Calculated results with some random noise added

* cassiterite (SnO2), In-on-Sn substitution directly beside one Ga atom in place of a host Sn atom: approximate HSE06 (remark: the host may rearrange around Ga_Sn–In_Sn(0)) 0/-1 thermodynamic level below the CBM 1.97 eV
* cubic BAs in F-43m, substitutional As on the B site with a single C atom replacing As as its nearest neighbour: approximate HSE06 (remark: As_B–C_As(+1) can rearrange into a lower defect; As_B–C_As(0) can rearrange into a lower defect; As_B–C_As can rearrange into a lower defect) energy of the +1/0 transition below the conduction band bottom 1.17 eV
* zinc-blende InP, O_P-Se_P pair: approximate HSE06 (remark: the host may rearrange around O_P–Se_P(0)) depth of the +2/0 level below the CBM 0.61 eV
* monoclinic Ga2O3, Zn atom occupying a Ga site next to a Li interstitial: approximate HSE06 transition level below conduction band (+1/0) 3.44 eV
* wurtzite GaN, As_N-H_i complex: approximate HSE06 ε(+1/-1) measured down from the conduction band edge 0.92 eV